We used a machine-learned model to estimate what the named method would give for every value below; these are not calculations or measurements. Some random noise has been added.

When an extra aluminum atom between lattice sites at the interface that silicon(100) forms with Be5Au (remark: an idealized interface) is treated with ML-predicted DFT-r2SCAN, the minimum segregation energy (interface minus semiconductor interior, at the most favourable site) is about -2.58 eV.
The ML-predicted DFT-HSE06 functional places the pair binding energy (neutral charge states, negative if unbound) for an added platinum atom on top of the layer next to hydrogen on the Mo sublattice in ML molybdenum ditelluride at about 3.8 eV.
ML-predicted DFT-r2SCAN segregation energy (dopant energy at the best interface site minus that inside the semiconductor) for the tin-on-Si substitution placed at the HfZn2-on-silicon(110) interface (remark: an idealized interface): -0.7 eV.
Evaluating the binding energy (positive if they attract) (between neutral defects) for the complex formed by a vacancy on the lanthanum sublattice and vanadium at the aluminum position in rhombohedral lanthanum aluminum oxide with ML-predicted DFT-HSE06 gives about 4.73 eV.
